{"formula": "GaTi(PO4)2", "sg": "P21/m", "xc": "ML-r2SCAN+U", "predicted least direct gap slope with log volume [eV]": 0.1}
{"formula": "trigonal BaMoF6", "sg": "P-31c, No. 163", "xc": "ML-r2SCAN+U", "predicted least direct gap slope with log volume [eV]": 0.1}
{"formula": "monoclinic Rb2AgF3", "sg": "C2/c, No. 15", "xc": "ML-r²SCAN", "predicted least direct gap slope with log volume [eV]": -1.0}
{"formula": "ScPaS4", "sg": "R-3m", "xc": "ML-r²SCAN", "predicted least direct gap slope with log volume [eV]": 0.2}